ML-r2SCAN predicts that the (01-12) surface plane of sodium lanthanum oxide (NaLaO2) (R-3c) has an E_vac − E_VBM of 3.85 eV.
ML-r2SCAN predicts that ordered Cd0.8Zn0.2Te(11-20) (R3m) has an E_vac − E_VBM of 5.54 eV.
ML-r2SCAN+rVV10 gives MgHgZnF6(10-11) (P-31c) an E_vac − E_VBM of 8.27 eV.
ML-r2SCAN predicts that the (0001) surface of BaMg6O(PO4)4 (R-3m) has an E_vac − E_VBM of 5.66 eV.
ML-r2SCAN+rVV10 predicts that CsTe4(1 1 0) (P21/c) has an E_vac − E_VBM of 3.74 eV.
ML-r2SCAN+U predicts that the (0 1 1) surface plane of BaCuO2(O2) (P-1) has an E_vac − E_VBM of 4.94 eV.
ML-r2SCAN predicts that Ag2MgGeTe4(0 0 1) (I-42m) has an E_vac − E_VBM of 5.11 eV.
ML-r2SCAN gives Be2OSe(1 1 0) (I-42d) an E_vac − E_VBM of 6.22 eV.
ML-r2SCAN+rVV10 predicts that Sr5As2Te2(1 0 0) (Cmcm) has an E_vac − E_VBM of 4.11 eV.
ML-r2SCAN+rVV10 predicts that the (1 0 0) surface plane of germanium dioxide (GeO2) (I-42d) has an E_vac − E_VBM of 8.59 eV.
ML-r2SCAN predicts that FrGdMo2O8(0 1 0) (Pbcn) has an E_vac − E_VBM of 5.99 eV.
ML-r2SCAN+rVV10 gives Sr3GeS4(0 0 1) (Pmn21) an E_vac − E_VBM of 4.50 eV.
ML-r2SCAN predicts that Na2DyReO6(0 0 1) (P21/c) (remark: 4f levels left out) has an E_vac − E_VBM of 5.18 eV.
ML-r2SCAN gives CdAu2O4(1 1 2) (I41/a) an E_vac − E_VBM of 6.37 eV.
ML-r2SCAN gives the (012) surface of SbIn2AsTe2 (Pm) an E_vac − E_VBM of 5.05 eV.
ML-r2SCAN+rVV10 gives the (110) surface of BeAs2S6 (C2/m) an E_vac − E_VBM of 6.13 eV.